These calculated values have been blurred a little, so none is exact.

Within approximate r2SCAN, the mean segregation energy ΔE_seg per point defect for a Σ5(210) grain boundary in Mo with C in hole 3 comes to -2.7 eV.
The value we adopt for the approximate r2SCAN acceptor level (0/1-) above Ev of a pair made of a Mg dopant on a Ga site and a Ga-on-As antisite defect in zinc-blende GaAs is 0.44 eV.
The relative energy of the most stable configuration found at 3.43 Å separation (q = +1, closest pair set to zero) that approximate r2SCAN assigns to Cl on O's site next to Ga on Al's site in alpha-Al2O3 (R-3c) is -0.1 eV.
Note that the approximate HSE06 dopant energy at the interface relative to that in bulk In0.5Ga0.5As for substitutional B on the Al, Ga or In site at the In0.5Al0.5As/In0.5Ga0.5As(001) heterointerface (1.44×10¹⁴ atoms/cm²) is 0.00 eV.
According to approximate r2SCAN, the metastable transition level (4-/5-) above Ev for Ta on Hf's site next to interstitial O in HfZrO4 (Pc, an ordered alloy) (remark: the host may rearrange around Ta_Hf–O_i(-4); some electrons of Ta_Hf–O_i(-4) may be the host's own) equals about 4.56 eV.
Going by approximate HSE06, the binding energy Eb (Mg(Hf)⁰ + Ti(Hf)⁰ ⇌ (Mg(Hf)–Ti(Hf))⁰, isolated defects minus complex) for a pair made of a Ti dopant on a Hf site and a Mg dopant on a Hf site in orthorhombic HfO2 (Pca21, no. 29) (remark: the host may rearrange around Mg_Hf–Ti_Hf(0); the host may rearrange around Mg_Hf(0)) should be 0.89 eV.
For the relative energy of the most stable configuration found at 3.73 Å separation (q = +1, closest pair set to zero) of a pair made of an O monovacancy and a La dopant on a Hf site in monoclinic HfO2, approximate r2SCAN yields about 1.2 eV.
Approximate r²SCAN+rVV10 with HSE06 band edges predicts the CBM of MgBr2 relative to MoSTe for the 2D heterostructure MgBr2/MoSTe to be 1.2 eV.
The approximate r2SCAN functional places the mean segregation energy ΔE_seg per point defect for the Σ11(113) rhodium grain boundary co-doped with interstitial boron (site 1) and interstitial hydrogen (site 2) at -0.02 eV.
The table lists the approximate HSE06 donor level (1+/0) above Ev for Hf on Zr's site next to Si on Zr's site in monoclinic ZrO2 (P21/c) as about 1.09 eV.
Based on approximate r²SCAN+rVV10, the work per unit area to rigidly separate the interface for a W (111) contact to single-layer MoSe2 is estimated at 1.95 J/m2.
When the AlAs/In0.125Ga0.875P0.75Sb0.25 heterojunction, (001) orientation, at the in-plane lattice constant of GaAs is treated with approximate HSE06+SOC, the VBM of AlAs relative to In0.125Ga0.875P0.75Sb0.25 is -0.50 eV.
In this work, the dopant energy at the interface relative to that in bulk AlN for Cu as an interstitial at the interface of AlN on GaN(0001) (2.85×10¹⁴ per cm²) at the approximate r2SCAN level is -0.56 eV.
For a system consisting of Mg in the Ru matrix (T = 550 K), the approximate r2SCAN E_seg at the most stable site is about -0.53 eV.
Within approximate r2SCAN, the Em (3D) for interstitial N (N(i)) diffusion in zinc-blende ZnTe (F-43m, no. 216, charge state 0, unpaired electrons: 1) (remark: The search reached its limit of time before it had tried every likely hop, so a lower path is likelier than usual) comes to about 1.3 eV.
For the 2D heterostructure W0.25Mo0.75S2/HfSSe, we find the approximate r²SCAN+rVV10 with HSE06 band edges CBM of Mo0.75W0.25S2 relative to HfSSe to be about 0.51 eV.
Our approximate r²SCAN+rVV10 with HSE06 band edges estimate of the CBM of MoSeTe relative to BiClTe for the 2D heterostructure MoSeTe/BiClTe is about 1.02 eV.
